Calculated results with some random noise added

approximate HSE06 gives the nearest-neighbour pair of one N atom in place of a host O atom and the Hf_Al substitutional defect in alpha-Al2O3 a -1/-2 ionization level above the VBM of 8.29 eV.

approximate HSE06 predicts that Sn replacing a Hf atom in monoclinic HfO2 has a +1/0 ionization level above the VBM of 0.18 eV.